Calculated results with some random noise added

{"formula": "rhombohedral LaAlO3", "case": "V_Al defect directly beside substitutional Mg on the Al site", "xc": "approximate HSE06", "remark": "the host may rearrange around Mg_Al–v_Al(+2); the host may rearrange around Mg_Al–v_Al(0)", "thermodynamic +2/0 level above the valence band [eV]": 0.38}
{"formula": "monoclinic ZrO2", "case": "C-on-O substitution next to Sr on the Zr sublattice", "xc": "approximate HSE06", "E(-1/-2) − E_VBM [eV]": 3.14}
{"formula": "alpha-SnO", "case": "vacancy left by a missing O atom paired with Y on the Sn sublattice at nearest-neighbour distance", "xc": "approximate HSE06", "remark": "Y_Sn–v_O(+3) has rearranged away from the named sites; Y_Sn–v_O(+1) has rearranged away from the named sites", "transition level above valence band (+3/+1) [eV]": 0.48}
{"formula": "monoclinic HfO2", "sg": "P21/c", "case": "Y on Hf's site next to a vacancy of O", "xc": "approximate HSE06", "transition level above valence band (0/-1) [eV]": 4.72}
{"formula": "zinc-blende GaAs", "case": "nearest-neighbor pair of a H atom at an interstitial site and a V_Ga vacancy", "xc": "approximate HSE06", "remark": "v_Ga–H_i can rearrange into a lower defect", "E(-1/-2) − E_VBM [eV]": 0.28}
{"formula": "HfSiO4", "sg": "I41/amd", "case": "Si_Hf substitutional defect directly beside B on the Si sublattice", "xc": "approximate HSE06", "remark": "the host may rearrange around B_Si–Si_Hf(+2)", "+2/0 ionization level above the VBM [eV]": 0.61}
{"formula": "beta-Ga2O3", "sg": "C2/m", "case": "Si atom occupying a Ga site paired with Zn on the Ga site", "xc": "approximate HSE06", "+1/0 level, VBM-referenced [eV]": 0.06}
{"formula": "wurtzite BeO", "case": "B_Be-F_O complex", "xc": "approximate HSE06", "remark": "B_Be–F_O(-3) can rearrange into a lower defect; B_Be–F_O can rearrange into a lower defect", "E(-2/-3) − E_VBM [eV]": 8.1}
{"formula": "SiGe, ordered as zinc blende (the real alloy is random)", "case": "vacancy left by a missing Ge atom with a vacancy on the Ge sublattice as its nearest neighbour", "xc": "approximate HSE06", "remark": "v_Ge–v_Ge(0) can rearrange into a lower defect; v_Ge–v_Ge(-1) can rearrange into a lower defect", "energy of the 0/-1 transition above the valence band top [eV]": 0.66}
{"formula": "4H-SiC", "sg": "P63mc", "case": "As_Si-C_i pair", "xc": "approximate HSE06", "+1/0 ionization level above the VBM [eV]": 2.26}
{"formula": "HfZrO4", "sg": "Pc", "case": "substitutional F on the O sublattice, an ordered alloy", "xc": "approximate HSE06", "(0/-1) level measured from the valence band maximum [eV]": 5.09}
{"formula": "hexagonal La2O3", "case": "N on O's site next to Sr on La's site", "xc": "approximate HSE06", "remark": "N_O–Sr_La(+6) may not be converged; the host may rearrange around N_O–Sr_La(+4); N_O–Sr_La(+4) may not be converged", "thermodynamic charge transition level (+6/+4) from the valence band [eV]": 0.35}